Surrogate-model predictions

I4/mmm In(110) on P-31c Ti3O(0001) by ML-r2SCAN+rVV10 → work of separation 2.74 J/m²
R-3m Bi(01-12) on P213 RhSi(110) by ML-r2SCAN+rVV10 → work of separation 1.18 J/m²
Co (110) (Fm3̄m) covered by V₃B₂ (110) (P4/mbm) by ML-r2SCAN+rVV10 → work of separation 5 J/m²
Be (0001) (P6₃/mmc) covered by PtIn₂ (111) (Fm3̄m) by ML-r2SCAN+rVV10 → work of separation 1.67 J/m²
YRh₂ (100) (Fd3̄m) covered by YH₂ (111) (Fm3̄m) by ML-r2SCAN+rVV10 → work of separation 2.26 J/m²
As (0001) (R3̄m) covered by NiS (112̄0) (R3m) by ML-r2SCAN+rVV10 → work of separation 0.42 J/m²
Pm-3m LuPd(110) on C2/m CuAl(001) by ML-r2SCAN+rVV10 → work of separation 2.65 J/m²
Pt₆Si₅ (001) (P2₁/m) covered by PtCoO₂ (011̄2) (R3̄m) by ML-r2SCAN+rVV10 → work of separation 2.84 J/m²